Estimated by a model fitted to DFT

| crystal | system | method | binding energy (positive if they attract) (between neutral defects) [eV] |
|---|---|---|---|
| monoclinic HfO2 | Cu_i defect as a nearest neighbour of the V_O defect | surrogate HSE06 | 1.71 |